Output of a DFT surrogate for materials that may not exist (not simulated directly):

When the GaAsSb (Sb fraction 0.125)/AlGaAs (Al fraction 0.3125) heterojunction, pseudomorphic on InP(001) is calculated with ML-HSE06 + spin-orbit coupling (remark: this method failed a lab check), the electron barrier from the first layer into the second is 0.30 eV.

When Sc₂Ta₄Co₃ [No. 195] is calculated with ML-DFT (r2SCAN), the energy of formation is -0.08 eV per atom.

We ran ML-r2SCAN+rVV10 on Ba₆P₂O [No. 14] and found that its bulk modulus is 23.3 GPa.

We ran ML-r2SCAN+rVV10 on Tl₃Ba₂US₆ [No. 12] and found that its energy of formation is -1.49 eV per atom.